{"formula": "cubic scandium yttrium tin selenide (Sc2Y6SnSe7)", "sg": "No. 225", "case": "(100)-oriented surface", "xc": "ML-DFT (r2SCAN)", "surface energy [J/m2]": 0.53}